Machine-learning estimates, not calculations

surrogate r2SCAN+rVV10 predicts that cubic Mo3Ga(111) with a hexagonal TaS2(0001) overlayer has a work of separation of 2.36 J/m².
surrogate r2SCAN+rVV10 gives marcasite-type CuSe2(001) with a tetragonal Y2BiO2(001) overlayer a work of separation of 2.88 J/m².
surrogate r2SCAN+rVV10 predicts that I-42d CuInSe2(101) on C2/c Ta2O5(110) has a work of separation of 0.67 J/m².
surrogate r2SCAN+rVV10 gives orthorhombic SrBi2Ta2O9(100) with an orthorhombic Bi2GeO5(100) overlayer a work of separation of 2.33 J/m².
surrogate r2SCAN+rVV10 gives rhombohedral RbSmO2(10-14) with a cubic Ir(110) overlayer (remark: this method failed a lab check: work of separation) a work of separation of 1.63 J/m².
surrogate r2SCAN+rVV10 predicts that Pm-3m HoTl(111) on P312 SrGeTeO6(0001) (remark: this method failed a lab check: work of separation) has a work of separation of 2.51 J/m².
surrogate r2SCAN+rVV10 predicts that cubic Mo3Si(100) with an orthorhombic V3B4(001) overlayer has a work of separation of 4.75 J/m².
surrogate r2SCAN+rVV10 gives δ-ZnCl2(100) with a cubic TiC(100) overlayer (remark: this method failed a lab check: work of separation) a work of separation of 0.74 J/m².